Estimated by a model fitted to DFT

- I4/mcm Ta₂Ni (110) on Pm3̄m CsAu (100): ML-predicted r2SCAN+rVV10 (remark: this method failed a lab check: work of separation) work of separation 1.86 J m⁻²